Estimates for ideal, clean interfaces

the rhombohedral Bi3Se4(0001)/orthorhombic ZnAs(100) interface was studied in surrogate r2SCAN+rVV10 (remark: this method failed a lab check: work of separation), where its ideal work of separation equals 0.6 J/m^2.